# Predictions of a model fitted to DFT for real and hypothetical materials (not calculations)

1. Er2PdGa3 [Cm]: ML-DFT (r2SCAN) (remark: 4f levels left out) predicted band gap 0.00 eV
2. SrCaSn [Pnma], Li on Sr's site: ML-DD-RSH-CAM (remark: further charges may be stable) (0/-1) charge transition level above the VBM 0.00 eV
3. amorphous Hf73Ba27 oxide: ML-r2SCAN+rVV10 (remark: a learned potential made the glass) mass density 8.00 g/cc
4. BiOBr monolayer supported on ZrTe₂: ML-r2SCAN+rVV10 with HSE06 band edges (remark: this method failed a lab check) φBn 0.13 eV
5. LaOF [R-3m], Mg on La's site: ML-DD-RSH-CAM (remark: further charges may be stable) (0/-1) charge transition level above the VBM 2.26 eV
6. Ag₂O₆SbTa [R3̄, No. 148]: ML-r2SCAN+rVV10 CBM effective mass 0.38 m_e
7. Al₆Li₄Pt₃Te₁₄ [C2, No. 5], at T = 300 K: ML-r2SCAN+rVV10 κL (isotopically pure) 2.51 W/mK
8. crystalline Mo3AlN4 on amorphous HfO2: ML-DFT (r2SCAN) (remark: a learned potential made the glass) work of separation with slabs frozen at the interface geometry 2.44 J/m^2
9. Hg₀.₁₈₇₅Mg₀.₈₁₂₅S–Zn₀.₆₂₅Cd₀.₃₇₅Se heterointerface, (001) orientation, at the in-plane lattice constant of In₀.₁₂₅Ga₀.₈₇₅As: ML-HSE06 + spin-orbit coupling (remark: this method failed a lab check) valence band offset of Hg₀.₁₈₇₅Mg₀.₈₁₂₅S with respect to Zn₀.₆₂₅Cd₀.₃₇₅Se -1.11 eV
10. CoIr3 [C2/m]: ML-DFT (r2SCAN) formation energy per atom 0.02 eV atom⁻¹
11. Ce3Fe2Zn3 [C2/m]: ML-DFT (r2SCAN) bare plasma frequency ωpl 2.28 eV
12. C₃₀H₃₀Gd₂S₂O₁₆ [P1̄, No. 2]: ML-r2SCAN+rVV10 formation energy per atom -0.60 eV atom⁻¹